Estimates from a network trained on simulations for real and hypothetical materials (not calculations):

Y₂Ca₃Na₃Ba₃Sb₇ (P-62m, #189), at a temperature of 300 K by ML-r2SCAN+rVV10 => phonon thermal conductivity of the isotopically pure crystal 1.5 W m-1 K-1
ordered Sc₀.₂₅Ga₀.₇₅N (P-43m, #215), at a temperature of 300 K by ML-r²SCAN => phonon thermal conductivity of the isotopically pure crystal 81 W m-1 K-1
SnIn₂Se (C222, #21) by ML-r²SCAN => Tr(κL)/3 of the isotopically pure material at 300 K (BTE, r2SCAN functional) 2.9 W m-1 K-1
ordered Mg₀.₈Zn₀.₂O (P-42m, #111) by ML-r²SCAN => Tr(κL)/3 of the isotopically pure material at 300 K (BTE, r2SCAN functional) 41 W m-1 K-1
BaSeO₄ (I4₁/a, #88), at a temperature of 300 K by ML-r²SCAN => phonon thermal conductivity of the isotopically pure crystal 2.0 W m-1 K-1
Mg₃HfNa₃O₁₁ (P-1, #2), at a temperature of 300 K by ML-r2SCAN+U => phonon thermal conductivity of the isotopically pure crystal 3.0 W m-1 K-1
Al₂BeGe₂O₈ (P4bm, #100), at a temperature of 300 K by ML-r²SCAN => phonon thermal conductivity of the isotopically pure crystal 22 W m-1 K-1
ScAgSr₃O₆ (R-3c, #167), at a temperature of 300 K by ML-r²SCAN => phonon thermal conductivity of the isotopically pure crystal 4 W m-1 K-1
Mg4Be2Ga3As3N12 (P212121), temperature: 300 by ML-r²SCAN => Tr(κL)/3 of the isotopically pure material at 300 K (BTE, r2SCAN functional) 31 W m-1 K-1
YRhSe (P213), temperature: 300 by ML-r2SCAN+rVV10 => Tr(κL)/3 of the isotopically pure material at 300 K (BTE, r2SCAN functional) 3.0 W m-1 K-1
SnHg₂S₄ (I-4, #82), temperature: 300 by ML-r2SCAN+rVV10 => Tr(κL)/3 of the isotopically pure material at 300 K (BTE, r2SCAN functional) 1.0 W m-1 K-1
GeS₂O₆ (P2₁/c, #14), at a temperature of 300 K by ML-r²SCAN => phonon thermal conductivity of the isotopically pure crystal 8 W m-1 K-1